crystal	symmetry	case	functional	remark	result
TiTa$_3$Os$_4$Ir$_4$Zn$_3$Ca	P$\bar{4}$3m	-	ML-DFT-r2SCAN	-	estimated band gap E$_g$ 0.00 eV
MgV$_6$In$_7$(001)	C2/m	-	an ML model of the study of adsorption in HSE06 (starting from r²SCAN's structures)	-	HSE06 ΔE$_{ads}$(H) -0.16 eV
Ca2NiTeO6	R3	-	ML-DFT-r2SCAN	-	ΔH$_f$ -2.14 eV per atom
BaAl$_4$O$_7$	Pnma	Sr dopant on a Ba site	ML-r²SCAN with HSE06 band edges	further charges may be stable	(0/-1) acceptor level above the valence band 6.10 eV